Neural-network predictions for possibly hypothetical materials:

ML-r²SCAN+rVV10 predicts that amorphous Pb28Te50Se22 (remark: a learned potential made the glass) has a ΔE_f of -0.15 eV atom⁻¹.
ML-r²SCAN+rVV10 gives amorphous Pd₅Si₁₆B₁₉C₆₀ (2.339 g/cm3) (remark: a learned potential made the glass) a ΔE_f of 0.39 eV atom⁻¹.
ML-r²SCAN+rVV10 gives amorphous Zr35Se43S22 (remark: a learned potential made the glass) a ΔE_f of -1.39 eV atom⁻¹.
ML-r²SCAN+rVV10 gives amorphous 65.2In₂O₃·13.4Y₂O₃·21.4ZrO₂ (remark: a learned potential made the glass) a ΔE_f of -2.34 eV atom⁻¹.
ML-r²SCAN+rVV10 predicts that amorphous (SiO₂)₀.₈₇₂(GeO₂)₀.₁₀₃(Al₂O₃)₀.₀₂₆ (remark: a learned potential made the glass) has a ΔE_f of -2.84 eV atom⁻¹.
ML-r²SCAN+rVV10 gives amorphous 58Nb₂O₅·27B₂O₃·15P₂O₅ (remark: a learned potential made the glass) a ΔE_f of -2.68 eV atom⁻¹.
ML-r2SCAN meta-GGA predicts that amorphous Co₄₅Si₇B₄₈ (remark: a learned potential made the glass) has a ΔE_f of -0.06 eV atom⁻¹.
ML-r²SCAN+rVV10 predicts that amorphous Al₀.₄₆Si₀.₃₃Hf₀.₂₁O₁.₂₆₅N₀.₃₃₆ (remark: a learned potential made the glass) has a ΔE_f of -2.78 eV atom⁻¹.